Sm2Pd4Al3 (Cmce), (010)-oriented surface
functional: ML-DFT-r2SCAN
work function Φ: 3.8 eV

body-centered tetragonal indium metal, dilute Ga dopant
functional: ML-DFT-r2SCAN
enthalpy of solution from the pure element: 0.4 eV